Calculated results with some random noise added

| formula | space group | case | method | remark | result |
|---|---|---|---|---|---|
| monoclinic HfO2 | P21/c | Ca_Hf substitution next to interstitial H | approximate HSE06 | the host may rearrange around Ca_Hf–H_i(+1); the host may rearrange around Ca_Hf(0) | fixed-charge binding energy for Ca_Hf(0) + H_i(+1) → Ca_Hf–H_i(+1) 0.66 eV |
| InGaZnO4 | P2/m | Zn on Ga's site next to a vacancy of In, an ordered alloy | approximate HSE06 | the host may rearrange around Zn_Ga–v_In(-1); Zn_Ga–v_In can rearrange into a lower defect; the host may rearrange around v_In(0) | defect-pair binding energy for Zn_Ga(-1) + v_In(0) → Zn_Ga–v_In(-1) 0.47 eV |